Approximate values: calculated results with some random noise added.

The conduction-band offset (MoSeTe minus CdI2) obtained with approximate r2SCAN+rVV10 with HSE06 band edges for MoSeTe on CdI2 is about 0.28 eV.
With exchange and correlation described by approximate r2SCAN+rVV10 with HSE06 band edges, the conduction-band offset (PtSe2 minus Mo0.25W0.75S2) for the 2D heterostructure PtSe2/MoxW1−xS2 (x = 0.25) is about -0.53 eV.
Approximate r2SCAN+rVV10 with HSE06 band edges predicts the conduction-band offset (SnSe2 minus PbI2) for the 2D heterostructure SnSe2/PbI2 to be -0.70 eV.
For a system consisting of the 2D heterostructure GeS/GaSe, the approximate r2SCAN+rVV10 with HSE06 band edges conduction-band offset (GeS minus GaSe) is 0.3 eV.
Within approximate r2SCAN+rVV10 with HSE06 band edges, the conduction-band offset (MgPSe3 minus SnS) for the 2D heterostructure MgPSe3/SnS comes to about -0.27 eV.
At the approximate r2SCAN+rVV10 with HSE06 band edges level, the conduction-band offset (TeO2 minus Bi2Se3) for TeO2 on Bi2Se3 is about 2.34 eV.
Within approximate r2SCAN+rVV10 with HSE06 band edges, the conduction-band offset (ZrSe2 minus Mo0.75W0.25Se2) for the 2D heterostructure ZrSe2/MoxW1−xSe2 (x = 0.75) comes to -1.42 eV.
